Estimates from a network trained on simulations for materials that may not exist (not simulated directly):

ML-r2SCAN+rVV10 with HSE06 band edges gives NiAl (110) on AlF$_3$ (11−20) (rhombohedral trifluoride type) an electron barrier of 1.9 eV. ML-r2SCAN gives a TiPt$_3$/6H-SiC (0001) Schottky contact an interface energy of 1.0 J/m².